Estimated by a model fitted to DFT

At the estimated r²SCAN+rVV10 level, tetragonal AgAuF4(110) on tetragonal CdSiAs2(110) shows a separation work of 1 J/m2.
According to estimated r²SCAN+rVV10, tetragonal Pd4Se(100) on tetragonal ZnGeP2(100) (remark: this method failed a lab check: work of separation) has a separation work of 3.1 J/m2.
At the estimated r²SCAN+rVV10 level, cubic TiC(100) on cubic K2S(111) (remark: this method failed a lab check: work of separation) shows a separation work of 0.3 J/m2.
At the estimated r²SCAN+rVV10 level, cubic PrMg(100) on tetragonal Ti3Ge(110) shows a separation work of 2.3 J/m2.
At the estimated r²SCAN+rVV10 level, P42/mnm Bi2MgO6(100) on Pmc21 ScAlN2(010) [wurtzite (10-10)] shows a separation work of 3 J/m2.
According to estimated r²SCAN+rVV10, hexagonal Re(10-10) on tetragonal TaRu(111) has a separation work of 4.8 J/m2.
At the estimated r²SCAN+rVV10 level, cubic Pb(111) on cubic Na(100) shows a separation work of 0.7 J/m2.
According to estimated r²SCAN+rVV10, Bi(0001) on BeO(10−10) (wurtzite structure) (remark: this method failed a lab check: a work of adhesion's change between two substrates) has an ideal work of separation (W_sep) of 0.3 J/m2.
At the estimated r²SCAN+rVV10 level, orthorhombic NiGe(001) on orthorhombic GeAsSe(001) (remark: this method failed a lab check: work of separation) shows a separation work of 0.7 J/m2.
At the estimated r²SCAN+rVV10 level, monoclinic Pd7Se2(10-1) on orthorhombic HfSi2(010) shows a separation work of 4.1 J/m2.
According to estimated r²SCAN+rVV10, tetragonal Ta2Si(211) on monoclinic GdTaO4(010) (remark: this method failed a lab check: work of separation) has a separation work of 1.4 J/m2.
At the estimated r²SCAN+rVV10 level, Rh(111)/MnP-type PtSi(210) (remark: this method has passed no lab check, and failed one on pairs that react) shows an ideal work of separation (W_sep) of 3.5 J/m2.
At the estimated r²SCAN+rVV10 level, monoclinic Hf2Te(001) on hexagonal NbSe2(0001) shows a separation work of 1 J/m2.
According to estimated r²SCAN+rVV10, cubic NdCd(110) on cubic FeRh(111) has a separation work of 3 J/m2.
At the estimated r²SCAN+rVV10 level, hexagonal Ti5Si3(10-10) on cubic AlSb(110) (remark: this method failed a lab check: work of separation) shows a separation work of 2.2 J/m2.
According to estimated r²SCAN+rVV10, Ir(111) on Al2O3(11−20) (corundum structure) (remark: this method failed a lab check: a work of adhesion's change between two substrates) has an ideal work of separation (W_sep) of 1.3 J/m2.